compound & symmetry & case & functional & remark & result \\
\hline
ZnGa₂Cl₈ & C2/m & - & ML-r²SCAN+rVV10 & - & conduction-band effective mass 0.57 m_e \\
ThP(100)/CdSiAs₂(110) stack & - & - & ML-r²SCAN+rVV10 & this method failed a lab check & interfacial work of separation 1.19 J m-2 \\
Ba(110)/wolframite-type MgWO₄(1̄11) & - & - & ML-r²SCAN+rVV10 & this method failed a lab check & interfacial work of separation 1.63 J m-2 \\
β-(Al₀.₃₇₅Ga₀.₆₂₅)₂O₃/β-(Al₀.₇₅In₀.₂₅)₂O₃ heterojunction, (010) orientation, at the in-plane lattice constant of β-In₀.₂₅Ga₁.₇₅O₃ & - & - & an ML model of a dielectric-dependent hybrid + spin-orbit coupling & this method failed a lab check & valence band discontinuity ΔEv (positive if higher in the first layer) 0.28 eV \\
amorphous Hf54Sb25Ti21 oxide & - & - & ML-r²SCAN with HSE06's shift & a learned potential made the glass; this method failed a lab check & estimated Tauc gap 4.20 eV \\
V(110)/shcherbinaite-type V₂O₅(001) & - & - & ML-r²SCAN+rVV10 with HSE06 band edges & - & ΦBn 0.31 eV \\
Mg₃Gd₆Hf₂S₁₆ & C2/m & - & ML-r²SCAN+rVV10 & - & G 31.7 GPa \\
SrPb₄O₈ & R3̄m & (011̄2) facet & ML-DFT-r2SCAN & - & γ_surf 0.39 J m-2 \\
crystalline Ir₃MoN₄ gate electrode on ZrO₂, interfacial oxygen 2 nm⁻² & - & - & ML-DFT-r2SCAN & a learned potential made the glass & work of separation W_sep without relaxation 3.05 J m-2 \\
(Fe₂SeF₇)(AsF₆) & P2₁/c & (100) facet & ML-r²SCAN+rVV10 & - & ionization potential 8.96 eV \\
aluminum containing dissolved hafnium at 400 kelvin & - & - & ML-DFT-r2SCAN & - & grain-boundary segregation free energy ΔG_seg -0.35 eV \\
Sb3GeS & C2/m & - & ML-DFT-HSE06 & - & estimated band gap 0.00 eV \\